Estimates for ideal, clean interfaces

compound	theory	remark	work per unit area to separate the interface into two free surfaces [J/m²]
Cu₂SnTe₃(121) (Imm2) grown on Ta₅Si₃(101) (I4/mcm)	surrogate r2SCAN+rVV10	-	2.8
Pm-3m HoHg(100) on Fm-3m HfN(100)	surrogate r2SCAN+rVV10	-	2.4
Nb(100) (Im3̄m) grown on ScAlO₃(100) (Pnma)	surrogate r2SCAN+rVV10	this method failed a lab check: work of separation	2.1
Fm-3m CoSi2(111) on F-43m GaP(110)	surrogate r2SCAN+rVV10	this method failed a lab check: work of separation	1.4
Cu(100) (Fm3̄m) grown on Sr₃SnO(110) (Pm3̄m)	surrogate r2SCAN+rVV10	-	1.2
SrCl₂(110) (Fm3̄m) grown on LiC(011) (Immm)	surrogate r2SCAN+rVV10	-	0.4
P-62m Pt2Ge(10-10) on C2221 Y3TaO7(110)	surrogate r2SCAN+rVV10	this method failed a lab check: work of separation	1.7
KCl(100) (Fm3̄m) grown on HfS₂(0001) (P3̄m1)	surrogate r2SCAN+rVV10	-	0.2
PtGe₂(110) (Pnnm) grown on Mg₃Sb₂(101̄1) (P3̄m1)	surrogate r2SCAN+rVV10	this method failed a lab check: work of separation	0.9
I-4 ZnAl2Se4(100) on R-3c NdAlO3(01-12)	surrogate r2SCAN+rVV10	-	0.8
Pd₃Te₂(010) (Cmcm) grown on KTaO₃(110) (Pm3̄m)	surrogate r2SCAN+rVV10	this method failed a lab check: work of separation	0.9
P63/mmc Co(0001) on P4/nmm PaAs2(001)	surrogate r2SCAN+rVV10	-	2.8
P-31c Ti6O(10-10) on Fm-3m Co2FeSi(111)	surrogate r2SCAN+rVV10	-	5.4
AlGaAs₂(100) (P4̄m2) [zincblende (110)] grown on BaSnO₃(110) (Pm3̄m)	surrogate r2SCAN+rVV10	-	2
PtGe(001) (Pnma) grown on GdTaO₄(001) (P2/c)	surrogate r2SCAN+rVV10	this method failed a lab check: work of separation	0.9
ZrSi₂(010) (Cmcm) grown on BaS(100) (Fm3̄m)	surrogate r2SCAN+rVV10	this method failed a lab check: work of separation	1.1
MoS₂(0001) (P6₃/mmc) grown on Li₂O(111) (Fm3̄m)	surrogate r2SCAN+rVV10	-	0.4
SrCN₂(011̄2) (R3̄m) grown on TlInSe₂(110) (I4/mcm)	surrogate r2SCAN+rVV10	-	0.8
MnPt(001) (P4/mmm) grown on TiO(201̄) (C2/m)	surrogate r2SCAN+rVV10	-	2.9
PdTe(101̄1) (P6₃/mmc) grown on W₂C(101) (Pbcn)	surrogate r2SCAN+rVV10	-	3
DyH₂(110) (Fm3̄m) grown on LiTa₃O₈(110) (C2/c)	surrogate r2SCAN+rVV10	this method failed a lab check: work of separation	1.7
Amm2 KNbO3(010) on I4/mmm SnF4(001)	surrogate r2SCAN+rVV10	-	0.5
P4/mbm Ta3B2(110) on P-6m2 GaSe(0001)	surrogate r2SCAN+rVV10	this method failed a lab check: work of separation	1.4
Ibam V6Si5(011) on Fd-3m HfW2(110)	surrogate r2SCAN+rVV10	-	4.8